Surrogate-model predictions

formula & theory & remark & work of separation W_sep [J/m2] \\
\hline
LiZn (110)/SrAs (10-10) interface & estimated r²SCAN+rVV10 & this method failed a lab check: work of separation & 1.3 \\
V3Ge (110)/Cd (0001) interface & estimated r²SCAN+rVV10 & - & 2.5 \\
CuRhO2 (01-12)/Ba2PdF6 (100) interface & estimated r²SCAN+rVV10 & - & 1.4 \\
YPd3 (100)/ZrMo2 (100) interface & estimated r²SCAN+rVV10 & - & 4.3 \\
interface between CoAl (110) and bixbyite-type Y2O3 (110) & estimated r²SCAN+rVV10 & this method failed a lab check: a work of adhesion's change between two substrates & 1.8 \\
Fm-3m Xe(110) on F-43m CuI(110) & estimated r²SCAN+rVV10 & - & 0.2 \\
P63/mmc La(0001) on I4/m Nb21S8(100) & estimated r²SCAN+rVV10 & - & 2.5 \\
Im-3m Na(110) on C2/m Zn2V2O7(110) & estimated r²SCAN+rVV10 & this method failed a lab check: work of separation & 1.2 \\
C2/c Pd5B2(100) on P213 RhSi(111) & estimated r²SCAN+rVV10 & - & 3.1 \\
Fm-3m YSb(100) on P63/mmc Ti3SiC2(10-12) & estimated r²SCAN+rVV10 & - & 1.6 \\
Cmcm BaPd(010) on P6/mmm TaB2(10-11) & estimated r²SCAN+rVV10 & - & 1.4 \\
Sn (100)/CuRhO2 (10-11) interface & estimated r²SCAN+rVV10 & this method failed a lab check: work of separation & 2.1 \\
Mg (0001)/WC (11-20) interface & estimated r²SCAN+rVV10 & - & 2.5 \\
Im-3m Li(110) on Pnma LaRhO3(100) & estimated r²SCAN+rVV10 & this method failed a lab check: work of separation & 3.4 \\
FePt (101)/CoAl (100) interface & estimated r²SCAN+rVV10 & - & 4.4 \\
P63/mmc Co(0001) on I-42d CuBSe2(110) & estimated r²SCAN+rVV10 & this method failed a lab check: work of separation & 1.8 \\